Within ML-r²SCAN+U, the (30-31) surface of RaIn4O7 (P63/m) (from the bulk band edges) is found to have an ionization energy of 6.1 eV.
triclinic SrTeO$_4$·5H$_2$O(001) (No. 2) (from the bulk band edges) was studied in ML-r²SCAN+rVV10, where its ionization energy equals 6.9 eV.
The (10$\bar{1}$1) facet of rhombohedral CuTaO$_3$ (copper tantalum oxide) (No. 148) (from the bulk band edges) was studied in ML-DFT-r2SCAN, where its ionization energy equals 5.5 eV.
The (201) facet of monoclinic AlTiSe$_3$ (aluminum titanium selenide) (No. 11) (from the bulk band edges) was studied in ML-DFT-HSE06, where its ionization energy equals 5.8 eV.
Within ML-DFT-HSE06, the (112) surface of KAgS5 (Ibam) (from the bulk band edges) is found to have an ionization energy of 5.5 eV.
orthorhombic ordered Rb$_{0.5}$Li$_{0.5}$AcO$_2$(001) (No. 63) (from the bulk band edges) was studied in ML-r²SCAN+U, where its ionization energy equals 4.2 eV.
hexagonal As$_2$Te$_3$(10$\bar{1}$0) (No. 173) (from the bulk band edges) was studied in ML-r²SCAN+rVV10, where its ionization energy equals 5.0 eV.
Within ML-DFT-r2SCAN, the (301) facet of tetragonal CrTaF$_6$ (chromium tantalum fluoride) (No. 139) (from the bulk band edges) is found to have an ionization energy of 4.1 eV.
monoclinic ScOF(10$\bar{1}$) (No. 11) (from the bulk band edges) was studied in ML-DFT-r2SCAN, where its ionization energy equals 7.1 eV.
Within ML-r²SCAN+rVV10, the (110) facet of orthorhombic Mn$_2$CrS$_3$ (manganese chromium sulfide) (No. 72) (from the bulk band edges) is found to have an ionization energy of 5.4 eV.
tetragonal Rb$_2$BrF(001) (No. 129) (from the bulk band edges) was studied in ML-DFT-HSE06, where its ionization energy equals 6.5 eV.
The (100) surface of CuCrTaO6 (P42nm) (from the bulk band edges) was studied in ML-DFT-r2SCAN, where its ionization energy equals 7.1 eV.
orthorhombic LaSbO$_2$Se(041) (No. 63) (from the bulk band edges) was studied in ML-DFT-HSE06, where its ionization energy equals 5.1 eV.
The (111) facet of orthorhombic PtO$_2$ (platinum oxide) (No. 60) (from the bulk band edges) was studied in ML-DFT-r2SCAN, where its ionization energy equals 7.0 eV.
tetragonal Cd$_3$Ti$_2$O$_5$F$_4$(101) (No. 139) (from the bulk band edges) was studied in ML-DFT-HSE06, where its ionization energy equals 7.4 eV.
Within ML-DFT-HSE06, rhombohedral Li$_4$Y$_3$AsS$_8$(01$\bar{1}$5) (No. 166) (from the bulk band edges) is found to have an ionization energy of 5.5 eV.
triclinic Rh$_2$Si$_2$O$_7$(001) (No. 2) (from the bulk band edges) was studied in ML-DFT-r2SCAN, where its ionization energy equals 6.5 eV.
The (12-32) surface of SrAg2(CO3)2 (R-3) (from the bulk band edges) was studied in ML-DFT-HSE06, where its ionization energy equals 6.5 eV.
Within ML-DFT-HSE06, the (001) facet of orthorhombic InF$_3$ (indium fluoride) (No. 62) (from the bulk band edges) is found to have an ionization energy of 11.9 eV.
The (110) facet of orthorhombic Cs$_2$Pd$_3$S$_4$ (cesium palladium sulfide) (No. 72) (from the bulk band edges) was studied in ML-DFT-r2SCAN, where its ionization energy equals 4.4 eV.
The (001) facet of monoclinic Pd$_2$V$_2$O$_7$ (palladium vanadium oxide) (No. 15) (from the bulk band edges) was studied in ML-DFT-HSE06, where its ionization energy equals 7.2 eV.
The (01$\bar{1}$) facet of triclinic Ca$_3$Fe$_4$V$_6$O$_{24}$ (calcium iron vanadium oxide) (No. 2) (from the bulk band edges) was studied in ML-r²SCAN+U, where its ionization energy equals 7.5 eV.
Within ML-DFT-r2SCAN, the (11-2) surface of MgSc2HfN4 (P2/m) (from the bulk band edges) is found to have an ionization energy of 4.0 eV.
Cs₂NaSbCl₆(111) surface (Fm3̄m, cubic) (from the bulk band edges) was studied in ML-DFT-HSE06, where its ionization energy equals 5.5 eV.